compound, symmetry, functional, remark, result
K3LiHf2O5, P21, ML-r²SCAN, -, ε_elec from r2SCAN 4.49
hexagonal Au1 Nb6 P2, P-62m, ML-r²SCAN, -, shear modulus 81 GPa
monoclinic Cl4 Ga1 O16 Rb3, P21/m, ML-r²SCAN, -, ε_elec from r2SCAN 2.28
amorphous Zn0.9Ti0.1O1.1 on monolayer WSe2, -, ML-r²SCAN with hybrid band edges, a learned potential made the glass; this method failed a lab check, "conduction band offset (CBO, Zn0.9Ti0.1O1.1 minus WSe2) 0.01 eV"